# Estimates from a network trained on simulations (not simulated directly)

Calculations on C on N's site in GaN [P63mc] with ML-r2SCAN with HSE06 band edges (remark: further charges may be stable) yield a (0/−) acceptor level above the valence band of 0.89 eV.
Calculations on Ba2OBrF [P3m1, No. 156] with ML-DD-RSH-CAM with spin-orbit coupling yield a predicted band gap of 6.22 eV.